Output of a DFT surrogate for real and hypothetical materials:

compound; method; remark; electron barrier height [eV]
Co/β-Ga2O3(100); ML-r2SCAN with HSE06 band edges; this method failed a lab check; 0.52
IrSn2/6H-SiC(000-1); ML-r2SCAN with HSE06 band edges; this method failed a lab check; 1.24
V3Ir/4H-SiC(000-1); ML-r2SCAN with HSE06 band edges; this method failed a lab check; 1.40
RhO2 on AlGaN2(000-1); ML-r2SCAN with HSE06 band edges; this method failed a lab check; 3.28
OsO2 on Si(001); ML-r2SCAN with HSE06 band edges; this method failed a lab check; 0.49
Nb3Ge/α-Ga2O3(0001); ML-r2SCAN with HSE06 band edges; this method failed a lab check; 0.53
AuSn/AlP(001); ML-r2SCAN with HSE06 band edges; this method failed a lab check; 0.82
NiB/In2AsP(001); ML-r2SCAN with HSE06 band edges; this method failed a lab check; -0.02
LuB2/Si(001); ML-r2SCAN with HSE06 band edges; this method failed a lab check; 0.30
ScNi2/Ga2AsP(001); ML-r2SCAN with HSE06 band edges; this method failed a lab check; 0.79
WIr3/4H-SiC(000-1); ML-r2SCAN with HSE06 band edges; this method failed a lab check; 1.05
α-FeSi2/3C-SiC(110); ML-r2SCAN with HSE06 band edges; this method failed a lab check; 0.46
V3Ge/BeTe(001); ML-r2SCAN with HSE06 band edges; this method failed a lab check; 2.06
Ca2N/BeTe(110); ML-r2SCAN with HSE06 band edges; this method failed a lab check; 1.41
Sb/c-BN(110); ML-r2SCAN with HSE06 band edges; this method failed a lab check; 2.37
NbRh/c-BN(001); ML-r2SCAN with HSE06 band edges; this method failed a lab check; 3.37
Bi on ZnO(10-10); ML-r2SCAN with HSE06 band edges; this method failed a lab check; 0.13
LaGe/Ge(001); ML-r2SCAN with HSE06 band edges; this method failed a lab check; 0.40
Ti3Ir/O-terminated diamond(111); ML-r2SCAN with HSE06 band edges; this method failed a lab check; 3.31
Mo3P on 3C-SiC(110); ML-r2SCAN with HSE06 band edges; this method failed a lab check; 0.51
Zr6FeAl2/β-Ga2O3(100); ML-r2SCAN with HSE06 band edges; this method failed a lab check; 0.09
LaSi on InAs(110); ML-r2SCAN with HSE06 band edges; this method failed a lab check; -0.54
NbH2/Si(001), with Au segregated at the interface; ML-r2SCAN with HSE06 band edges; this method failed a lab check; 0.46
PdCu3/AlP(001); ML-r2SCAN with HSE06 band edges; this method failed a lab check; 0.78
RhGe/3C-SiC(110); ML-r2SCAN with HSE06 band edges; this method failed a lab check; 0.69
ZrNi/6H-SiC(000-1); ML-r2SCAN with HSE06 band edges; this method failed a lab check; 1.44
TiAl2/AlGaN2(0001); ML-r2SCAN with HSE06 band edges; this method failed a lab check; 1.24
Hf3Ge2/GaSb(001); ML-r2SCAN with HSE06 band edges; this method failed a lab check; 0.46
TiNi on 4H-SiC(0001); ML-r2SCAN with HSE06 band edges; this method failed a lab check; 1.08
ScRh/Ge(110); ML-r2SCAN with HSE06 band edges; this method failed a lab check; 0.41
ReO3 on Ge(001); ML-r2SCAN with HSE06 band edges; this method failed a lab check; 0.54
Ho/c-BN(001); ML-r2SCAN with HSE06 band edges; "this method failed a lab check; 4f levels left out"; 3.46